ML-r2SCAN meta-GGA predicts that ZnCu2PdY in Imm2, no. 44 has a lowest plasmon frequency of 11.8 eV. ML-r²SCAN+rVV10 gives P13H16O in Cc, no. 9 a predicted E_g (direct) of 2.30 eV. ML-r2SCAN meta-GGA predicts that MgPb3S2 in P42/m has a θ_D of 123 K. ML-r2SCAN meta-GGA gives LaNbNi in P21/m a Re(ε) at 633 nm of -2.3. ML-r2SCAN meta-GGA predicts that Mo4WV3 in P4/mmm, no. 123 has a shear wave velocity of 2.98 km s⁻¹. ML-r2SCAN meta-GGA predicts that Ga2Ni9Mn in P4/mmm, no. 123 has a spin polarization of the current of 42 %. ML-r²SCAN+rVV10 with HSE06 band edges gives InN(10-10) on a Si2N2O(010) substrate a ΔE_c (InN relative to Si2N2O) of -5.05 eV. ML-r2SCAN meta-GGA gives Al2NaCsAs2O7 in Imm2, no. 44 a r2SCAN band gap without spin-orbit coupling of 4.24 eV. ML-r2SCAN meta-GGA gives LaCoZnAs2 in P3m1 a Young's modulus E of 97 GPa. ML-r2SCAN meta-GGA gives La2CoZn3Ge4 in P-4m2 (remark: probably metallic, and in good metals electrons carry most of the heat) a glass limit of κ_lat of 0.717 W/(m K). ML-r2SCAN meta-GGA predicts that PdNiB in Fdd2, no. 43 has an ε_2^inter(5 eV) of 8.08. ML-r2SCAN meta-GGA predicts that Cu2Cd2O7 in Ima2, no. 46 has a predicted E_g (direct) of 0.65 eV.